| Crystal | Space group | Case | Functional | Remark | Result |
|---|---|---|---|---|---|
| monoclinic Mg2NbN3 | C2/c | Al incorporated on the Mg sublattice (Al_Mg) | ML-HSE06 hybrid DFT | further charges may be stable | ε(0/+) − E_v 2.3 eV |
| GaTe6Mo2RuAu | Pccn | - | ML-r2SCAN+rVV10 | - | effective mass (holes) 1.0 m_0 |
| triclinic K2La3ZrHg2S11 | P-1 | - | ML-r2SCAN meta-GGA | - | bulk modulus B 28 GPa |
| Ca3BiN | P63/mmc | (0001) surface, from the bulk band edges | ML-r2SCAN+rVV10 | - | ionisation energy 3.4 eV |
| monoclinic Ca2Ta3N6 | C2/m | (20-1) face | ML-r2SCAN meta-GGA | - | work function 2.5 eV |
| film of B6As(01-12) on rhombohedral Al2O3(0001) | - | - | ML-r2SCAN+rVV10 with HSE06 band edges | - | band offset VBM(B6As) − VBM(Al2O3) 2.6 eV |
| tetragonal Ru4Pt3Au | I4/mmm | (101) face | ML-r2SCAN meta-GGA | - | surface formation energy 2.1 J/m^2 |
| Te in Ti at 500 K | - | - | ML-r2SCAN meta-GGA | - | free energy change per solute atom on segregation from the bulk to grain boundaries -0.5 eV |